Calculated results with some random noise added

monoclinic HfO2, S substituting for O paired with W in place of one Hf atom / approximate HSE06 (remark: some electrons of S_O–W_Hf(-3) may be the host's own; a level of S_O–W_Hf may be missing) / transition level above valence band (-1/-3) 5.18 eV
α-quartz SiO2 (P3221), As at a Si site next to a vacant Si site / approximate HSE06 (remark: As_Si–v_Si(-1) has rearranged away from the named sites; the host may rearrange around As_Si–v_Si(-1)) / 0/-1 charge-state transition energy above the VBM 3.01 eV